Machine-learning estimates, not calculations

{"formula": "alpha-quartz SiO2", "sg": "P3221", "case": "Be_Si-P_O pair", "xc": "ML-predicted HSE06", "remark": "shallow levels aren't counted", "ε(0/-1) referenced to the valence band edge [eV]": 3.91}
{"formula": "ZB InP", "case": "single C atom replacing P and the B-on-In substitution side by side", "xc": "ML-estimated HSE06", "remark": "shallow levels aren't counted", "thermodynamic charge transition level (+2/-1) from the valence band [eV]": 0.04}
{"formula": "Ge-I", "case": "Au_Ge-Sn_Ge pair", "xc": "surrogate HSE06", "remark": "shallow levels aren't counted", "energy of the 0/-1 transition above the valence band top [eV]": 0.21}
{"formula": "wurtzite GaN", "case": "V_Ga vacancy next to a Na atom at an interstitial site", "xc": "surrogate HSE06", "remark": "shallow levels aren't counted", "transition level above valence band (-1/-2) [eV]": 1.52}
{"formula": "monoclinic ZrO2", "case": "single C atom replacing Zr and a single F atom replacing O side by side", "xc": "ML-HSE06", "remark": "shallow levels aren't counted", "E(-3/-4) − E_VBM [eV]": 5.17}
{"formula": "silicon", "case": "Te_Si-Fe_i pair", "xc": "estimated HSE06", "remark": "shallow levels aren't counted", "+2/+1 ionization level above the VBM [eV]": 0.56}
{"formula": "rutile TiO2", "case": "W on Ti's site next to interstitial Mn", "xc": "estimated HSE06", "remark": "shallow levels aren't counted", "ε(0/-1) referenced to the valence band edge [eV]": 3.19}
{"formula": "fluorite CaF2", "case": "O substituting for F next to Ti at a Ca site", "xc": "ML-estimated HSE06", "remark": "shallow levels aren't counted", "position of the +1/0 level above the VBM [eV]": 5.41}